Estimated by a model fitted to DFT

silver(100)/zinc monoarsenide (010) interface
functional: ML-r2SCAN+rVV10
remark: this method failed a lab check: work of separation
work of separation (WoS): 1.43 J/m2

Co2MnSi(111)/tantalum(111) interface
functional: ML-r2SCAN+rVV10
work of separation (WoS): 4.91 J/m2

YPt3(100)/titanium diselenide (0001) interface
functional: ML-r2SCAN+rVV10
work of separation (WoS): 1.5 J/m2

niobium arsenide (101)/nickel germanide (001) interface
functional: ML-r2SCAN+rVV10
work of separation (WoS): 2.39 J/m2

NaTmS2(10-14)/La2TiO5(100) interface
functional: ML-r2SCAN+rVV10
work of separation (WoS): 1.07 J/m2

SrMg(100)/TaIr3(100) interface
functional: ML-r2SCAN+rVV10
work of separation (WoS): 3.56 J/m2

neodymium(0001)/NbBO4(100) interface
functional: ML-r2SCAN+rVV10
remark: this method failed a lab check: work of separation
work of separation (WoS): 2.55 J/m2

magnesium(10-10)/niobium phosphide (101) interface
functional: ML-r2SCAN+rVV10
work of separation (WoS): 2.18 J/m2

barium(110) deposited on polar orthorhombic hafnia-type hafnium oxide (210)
functional: ML-r2SCAN+rVV10
remark: this method failed a lab check: a work of adhesion's change between two substrates
interfacial cleavage energy: 1.33 J/m2

I41md TaP(101) on Fm-3m CaS(100)
functional: ML-r2SCAN+rVV10
remark: this method failed a lab check: work of separation
work of separation (WoS): 0.61 J/m2

PtSn2(111)/Zn3Mo2O9(001) interface
functional: ML-r2SCAN+rVV10
remark: this method failed a lab check: work of separation
work of separation (WoS): 0.55 J/m2

Pm-3n V3Si(100) on Immm Ti3B4(001)
functional: ML-r2SCAN+rVV10
work of separation (WoS): 3.5 J/m2